Neural-network predictions for real and hypothetical materials (not simulated directly)

potassium disulfide (K2S2) (space group No. 189); ML-r2SCAN+rVV10 shifted to the HSE06 gap; n(E ⊥ c) at 589 nm 1.72
Fm-3m NaF(100) on I41/a HfGeO4(001); ML-r2SCAN+rVV10 with HSE06 band edges; conduction band offset (NaF relative to HfGeO4) 1.18 eV